Estimates for ideal, clean interfaces

According to estimated r2SCAN+rVV10, IrGe(001) [Pnma] on top of YTaO4(001) [P2/c] (remark: this method failed a lab check: work of separation) has a work of interfacial separation of 0.99 J m-2. At the estimated r2SCAN+rVV10 level, P63/mmc GaSe(0001) on I41/a CaZnF4(112) shows a work of interfacial separation of 0.34 J m-2. At the estimated r2SCAN+rVV10 level, MoO2(100) [P42/mnm] on top of RuAl2(001) [Fddd] (remark: this method failed a lab check: work of separation) shows a work of interfacial separation of 2.27 J m-2. At the estimated r2SCAN+rVV10 level, SnO2(101) [P42/mnm] on top of SrGa4O7(100) [C2/c] shows a work of interfacial separation of 2.04 J m-2. According to estimated r2SCAN+rVV10, C2/m Ni3Sn4(001) on Pm-3m BaSnO3(110) (remark: this method failed a lab check: work of separation) has a work of interfacial separation of 1.25 J m-2. At the estimated r2SCAN+rVV10 level, Ni3Si(111) [Pm-3m] on top of SrCO3(100) [Pnma] (remark: this method failed a lab check: work of separation) shows a work of interfacial separation of 0.78 J m-2. At the estimated r2SCAN+rVV10 level, ZrS(001) [P4/nmm] on top of ScS(100) [Fm-3m] shows a work of interfacial separation of 1.2 J m-2. At the estimated r2SCAN+rVV10 level, YNbO4(010) [C2/c] on top of Ag2SO4(111) [Fddd] shows a work of interfacial separation of 0.63 J m-2. At the estimated r2SCAN+rVV10 level, P63/mmc AuSn(10-10) on Fm-3m HoTe(100) shows a work of interfacial separation of 1.28 J m-2. According to estimated r2SCAN+rVV10, Tc(0001) [P63/mmc] on top of Ag2O3(110) [Fdd2] (remark: this method failed a lab check: work of separation) has a work of interfacial separation of 5.34 J m-2. At the estimated r2SCAN+rVV10 level, ZnO(0001)A [P63mc] on top of InGaN2(010) [Pmc21] [wurtzite (10-10)] shows a work of interfacial separation of 2.45 J m-2. According to estimated r2SCAN+rVV10, WB(001) [I41/amd] on top of MoO2(001) [P42/mnm] has a work of interfacial separation of 2.14 J m-2. At the estimated r2SCAN+rVV10 level, Fe4N(110) [Pm-3m] on top of BAs(110) [F-43m] (remark: this method failed a lab check: work of separation) shows a work of interfacial separation of 2.52 J m-2. According to estimated r2SCAN+rVV10, MoO2(010) [P21/c] on top of PbClF(001) [P4/nmm] (remark: this method failed a lab check: work of separation) has a work of interfacial separation of 0.33 J m-2. According to estimated r2SCAN+rVV10, YF3(010) [Pnma] on top of MnO2(110) [P42/mnm] has a work of interfacial separation of 0.74 J m-2. At the estimated r2SCAN+rVV10 level, BaF2(110) [Fm-3m] on top of CdF2(110) [Fm-3m] shows a work of interfacial separation of 0.73 J m-2. According to estimated r2SCAN+rVV10, SrS(100) [Fm-3m] on top of AgAlO2(10-10) [P63/mmc] has a work of interfacial separation of 0.56 J m-2. At the estimated r2SCAN+rVV10 level, Fe(110) [Im-3m] on top of Sr2ZnN2(001) [I4/mmm] (remark: this method failed a lab check: work of separation) shows a work of interfacial separation of 1 J m-2. At the estimated r2SCAN+rVV10 level, BaMoO3(100) [Pm-3m] on top of HfGe2(010) [Cmcm] shows a work of interfacial separation of 2.87 J m-2. At the estimated r2SCAN+rVV10 level, P63/mmc Ho(10-11) on Pnma SrY2O4(001) (remark: this method failed a lab check: work of separation) shows a work of interfacial separation of 1.82 J m-2. At the estimated r2SCAN+rVV10 level, ZrTe(10-11) [P-6m2] on top of Fe3Al2Si4(010) [Cmcm] shows a work of interfacial separation of 3.02 J m-2. At the estimated r2SCAN+rVV10 level, Cu(111) [Fm-3m] on top of CdAs2O6(10-10) [P-31m] (remark: this method failed a lab check: work of separation) shows a work of interfacial separation of 1.77 J m-2. At the estimated r2SCAN+rVV10 level, Ti2C(100) [Fd-3m] on top of Ga2O3(100) [C2/m] (remark: this method failed a lab check: work of separation) shows a work of interfacial separation of 2.63 J m-2. At the estimated r2SCAN+rVV10 level, Cu3TaTe4(110) [P-43m] on top of ZnSnAs2(110) [I-42d] shows a work of interfacial separation of 0.69 J m-2.